AlSiYON glass (22 at.% Al, 12 at.% Si, 6 at.% Y, 48 at.% O and 12 at.% N) was studied in ML-DFT (r2SCAN) (remark: a learned potential made the glass), where its estimated band gap (tail states included) equals 3.57 eV.